Surrogate-model predictions

ML-estimated DFT-HSE06 run on c-boron nitride, substitutional zirconium impurity at the boron site next to a substitutional lanthanum impurity at the boron site (ZrB–LaB) (remark: shallow levels aren't counted) finished: acceptor ionization energy (0/-) = 4.99 eV
surrogate DFT-HSE06 run on magnesium oxide (MgO), substitutional scandium impurity at the magnesium site next to a substitutional phosphorus impurity at the magnesium site (ScMg–PMg) (remark: shallow levels aren't counted) finished: acceptor ionization energy (0/-) = 5.83 eV
ML-predicted DFT-HSE06 run on silicon (Si), cobalt interstitial defect next to substitutional phosphorus (Coᵢ–P_{Si}) (remark: shallow levels aren't counted) finished: double donor level (2+/+) above Ev = 0.6 eV
ML-predicted DFT-HSE06 run on quartz-type germanium dioxide, substitutional zinc impurity at the germanium site next to a substitutional barium impurity at the germanium site (ZnGe–BaGe) (remark: shallow levels aren't counted) finished: transition level (3-/4-) above Ev = 4.22 eV
surrogate DFT-HSE06 run on 4H-silicon carbide, substitutional gallium impurity at the carbon site next to a carbon antisite on the silicon site (GaC–CSi) (remark: shallow levels aren't counted) finished: donor level (+/0) above Ev = 0.7 eV
surrogate DFT-HSE06 run on wurtzite AlN (P63mc), Fe on Al's site next to Zr on Al's site (remark: shallow levels aren't counted) finished: acceptor ionization energy (0/-) = 4.84 eV
ML-predicted DFT-HSE06 run on beta-silicon nitride, silicon monovacancy next to a substitutional indium impurity at the silicon site (VSi–InSi) (remark: shallow levels aren't counted) finished: double acceptor level (-/2-) above Ev = 1.83 eV
estimated DFT-HSE06 run on ZnTe (F-43m), Cu on Zn's site next to interstitial Ni (remark: shallow levels aren't counted) finished: donor level (+/0) above Ev = 0.48 eV
estimated DFT-HSE06 run on α-Al2O3 (R-3c), interstitial Cu next to interstitial O (remark: shallow levels aren't counted) finished: acceptor ionization energy (0/-) = 4 eV
estimated DFT-HSE06 run on monoclinic HfO2 (P21/c), Si on Hf's site next to interstitial Na (remark: shallow levels aren't counted) finished: donor level (+/0) above Ev = 4.51 eV
estimated DFT-HSE06 run on zircon-type ZrSiO₄, hydrogen interstitial defect next to a substitutional strontium impurity at the zirconium site (Hᵢ–Sr_{Zr}) (remark: shallow levels aren't counted) finished: transition level (+/-) above Ev = 0.79 eV
ML-predicted DFT-HSE06 run on anatase titanium dioxide, hydrogen interstitial defect next to a substitutional sulfur impurity at the oxygen site (Hᵢ–S_{O}) (remark: shallow levels aren't counted) finished: transition level (3+/+) above Ev = 2.11 eV